Rough figures, taken from calculations and perturbed at random

GaN, Fe_Ga-Ge_Ga pair by approximate HSE06 hybrid DFT => binding energy (positive if they attract) (Fe_Ga(0) + Ge_Ga(+1) → Fe_Ga–Ge_Ga(+1)) 0.01 eV
4H-SiC (P63mc), B on Si's site next to O on C's site by approximate HSE06 hybrid DFT => binding energy (positive if they attract) (Fermi level at mid-gap) 2.47 eV
baddeleyite-type HfO2, Ba_Hf-F_i pair by approximate HSE06 hybrid DFT (remark: Ba_Hf–F_i can rearrange into a lower defect; F_i can rearrange into a lower defect) => binding energy (positive if they attract) (Fermi level at the conduction band's bottom) 0.59 eV
α-Al2O3 (#167), Y_Al-H_i pair by approximate HSE06 hybrid DFT => binding energy (positive if they attract) (Fermi level at the valence band's top) -0.12 eV
beta-Ga2O3, Ge_Ga-S_O pair by approximate HSE06 hybrid DFT (remark: Ge_Ga–S_O(+5) may not be converged; the host may rearrange around Ge_Ga–S_O(+5)) => transition level above valence band (+5/+3) 0.48 eV
ordered Hf0.5Zr0.5O2 (#7), Si_Hf-O_i pair, atomically ordered alloy by approximate HSE06 hybrid DFT (remark: the host may rearrange around O_i(+2)) => binding energy (positive if they attract) (Fermi level at the host's own trapped hole's level) 1.17 eV